Estimated by a model fitted to DFT

| compound | symmetry | system | functional | result |
|---|---|---|---|---|
| ZrO2 | - | +1 state of interstitial Ru atoms, tetragonal | ML-r2SCAN | migration enthalpy 1.87 eV |
| MoS2 | - | interstitial Ta, q = +1, bulk 2H | surrogate r2SCAN | migration energy 1.49 eV |
| WSe2 | - | Mo in interstitial configuration in the 0 charge state, bulk 2H | surrogate r2SCAN | migration barrier 1.41 eV |
| ZnO | P63mc | Mn migration by the interstitial mechanism, wurtzite, charge +3 | ML-r2SCAN | rate-limiting migration barrier 0.96 eV |
| bcc W | - | W-site Y with an adjacent W vacancy | ML-predicted r2SCAN | migration barrier 2.09 eV |
| YOF | R-3m | -5 state of Na on the Y site paired with a Y vacancy, rhombohedral | ML-r2SCAN | rate-limiting migration barrier 2.69 eV |
| ZnTe | F-43m | S migration by the interstitial mechanism, zinc-blende, charge -2 | ML-estimated r2SCAN | activation energy for migration 1.32 eV |
| 3C-SiC | - | S(C) diffusing via V(C) carrying total charge +1 | estimated HSE06 | kinetic barrier to long-range diffusion 4.4 eV |
| rutile GeO₂ | - | interstitial vanadium diffusion, 2+ charge state | ML-estimated r2SCAN meta-GGA | migration barrier 1.15 eV |
| tetragonal tin(II) oxide | P4/nmm | interstitial vanadium diffusion, +3 charge state | ML-predicted r2SCAN | migration barrier 0.96 eV |
| TiO2 | I41/amd | Ta_Ti–V_Ti complex in charge state -3, anatase | ML-r2SCAN | migration barrier 2.81 eV |
| zinc-blende CdTe | - | P in interstitial configuration [-1] | ML-HSE06 | kinetic barrier to long-range diffusion 0.82 eV |
| SiO2 | - | diffusing Sb interstitials in charge state +5, α-quartz | ML-predicted HSE06 | rate-limiting migration barrier 1.41 eV |
| In2O3 | - | W interstitial [+2], bixbyite | ML-r2SCAN | energy barrier for diffusion (excluding formation) 1.61 eV |
| Y2O3 | - | interstitial Pd atoms carrying total charge +3, bixbyite | ML-estimated HSE06 | long-range migration barrier 1.7 eV |
| BN | F-43m | vacancy-mediated Ca diffusion, zinc-blende, on B's site, paired with a vacancy of B, charge -4 | ML-HSE06 | migration barrier 3.48 eV |
| GaAs | F-43m | vacancy-mediated Li_Ga (V_Ga partner), q = -5, zinc-blende | ML-predicted r2SCAN | migration barrier 1.76 eV |
| SnO2 | P42/mnm | vacancy-mediated iron diffusion, rutile, on Sn's site, paired with a vacancy of Sn, charge -3 | ML-estimated r2SCAN | rate-limiting migration barrier 2.93 eV |
| TiC | - | vacancy-mediated S_Ti (V_Ti partner), rock-salt | estimated r2SCAN | energy barrier for diffusion (excluding formation) 4.84 eV |
| zinc-blende AlAs | - | Ag_Al + V_Al complex [-5] | estimated HSE06 | diffusion barrier 1.81 eV |
| Ir | Fm-3m | B interstitial, fcc | ML-predicted r2SCAN | migration barrier 1.31 eV |
| WC-type TaN | - | Ba_Ta–V_Ta pair | ML-r2SCAN | migration barrier 4.25 eV |
| YF3 | Pnma | Lu interstitial in the +3 charge state, orthorhombic | surrogate r2SCAN | migration barrier 2 eV |
| zircon, ZrSiO4 | - | diffusing Fe interstitials carrying total charge +2 | surrogate r2SCAN | activation energy for migration 0.48 eV |
| GaP | F-43m | B(i) in charge state +3, zinc-blende | estimated r2SCAN | activation energy for migration 1.22 eV |
| ZnSe | - | diffusing La interstitials [+3], zinc-blende | ML-estimated r2SCAN | migration energy 1.28 eV |
| GaN | P63mc | fluorine migration by the interstitial mechanism, wurtzite, charge +1 | ML-HSE06 | long-range migration barrier 2.16 eV |
| diamond | - | vacancy-assisted Ti on C sites (with V_C) in charge state -1 | ML-estimated r2SCAN | long-range migration barrier 7.88 eV |
| Al2O3 | - | 0 state of mobile interstitial Ru, corundum | estimated r2SCAN | kinetic barrier to long-range diffusion 2.13 eV |
| TiN | Fm-3m | vacancy-mediated Li diffusion, rock-salt, on N's site, paired with a vacancy of N | ML-r2SCAN | migration barrier 3.3 eV |
| Si3N4 | P63/m | migration of interstitial Hf, β-phase, charge 0 | ML-predicted r2SCAN | kinetic barrier to long-range diffusion 1.01 eV |
| NiSi2 | Fm-3m | Ge migration by the vacancy mechanism, fluorite-type, on Ni's site, paired with a vacancy of Ni | ML-estimated r2SCAN | diffusion barrier 3.2 eV |